| compound | space group | case | functional | lattice component of thermal conductivity (κ$_l$) [W m-1 K-1] |
|---|---|---|---|---|
| LiMnO$_4$ | Cmcm | T/K = 300 | ML-r2SCAN | 1.88 |
| BeS | R3m | T/K = 300 | ML-r2SCAN | 118 |
| Ag$_2$CdGeSe$_2$S$_2$ | C2 | T/K = 300 | ML-r2SCAN | 0.44 |
| Ga4Se3S2 | C2/m | at 300 K | ML-r2SCAN+rVV10 | 3.8 |
| NaTmW$_2$O$_8$ | P2/c | T/K = 300 | ML-r2SCAN | 2.34 |
| SrCa2Te3 | Immm | at 300 K | ML-r2SCAN | 6.4 |
| Ca3HfO5 | R3m | at 300 K | ML-r2SCAN | 4.7 |
| AgNbO$_3$ | R3c | T/K = 300 | ML-r2SCAN | 2.76 |
| RbNa2FeV2O8 | P-3 | at 300 K | ML-r2SCAN+U | 2.07 |
| LiCa3GaAs2S2 | P2/m | at 300 K | ML-r2SCAN | 3.12 |
| Ta$_2$VF$_{12}$ | P2$_1$/c | T/K = 300 | ML-r2SCAN+U | 1.35 |
| C$_{15}$H$_{19}$NO$_3$S | P$\bar{1}$ | T/K = 300 | ML-r2SCAN+rVV10 | 1.61 |
| InAl$_2$N$_3$ | P4$_2$/mnm | T/K = 300 | ML-r2SCAN | 63 |
| AuYb$_3$O$_6$ | P$\bar{1}$ | T/K = 300 | ML-r2SCAN | 7.6 |
| BaGaH$_5$ | Pna2$_1$ | T/K = 300 | ML-r2SCAN | 1.32 |
| Li$_4$Sc$_2$VMoRuO$_{12}$ | P$\bar{1}$ | T/K = 300 | ML-r2SCAN+U | 5.2 |
| MgV2Cu2S9O7 | P1 | at 300 K | ML-r2SCAN | 1.23 |
| NaNiAsO$_4$ | I4$_1$/amd | T/K = 300 | ML-r2SCAN+U | 3.9 |
| La$_2$Se$_2$S | Immm | T/K = 300 | ML-r2SCAN | 4.6 |
| Mn2ScVO6 | R3 | at 300 K | ML-r2SCAN+U | 4.7 |
| Ba$_3$Ge$_6$O$_9$N$_4$ | P3 | T/K = 300 | ML-r2SCAN | 1.68 |
| ScCuAsO4 | C2/c | at 300 K | ML-r2SCAN | 6.3 |
| Sr$_5$Si$_4$As$_4$P$_4$ | R3m | T/K = 300 | ML-r2SCAN | 1.69 |
| DyHoSnS$_5$ | C2/m | T/K = 300 | ML-r2SCAN | 3.35 |
| Ag$_2$GaO$_5$ | C2/c | T/K = 300 | ML-r2SCAN+U | 5.4 |
| CuWO4 | P-1 | at 300 K | ML-r2SCAN | 6.1 |
| NdSbO$_3$ | Pnma | T/K = 300 | ML-r2SCAN+U | 3.22 |
| Ca$_2$TiO$_3$ | P6$_3$/mmc | T/K = 300 | ML-r2SCAN+U | 15.9 |
| CaP | P$\bar{6}$2m | T/K = 300 | ML-r2SCAN+rVV10 | 8.5 |
| V$_2$AsPS$_5$O$_5$ | C2/m | T/K = 300 | ML-r2SCAN | 2.50 |
| MgZrRhIn | F$\bar{4}$3m | T/K = 300 | ML-r2SCAN | 6.3 |
| InLa3MnSe7 | P63, hexagonal | at 300 kelvin | ML-r2SCAN | 0.95 |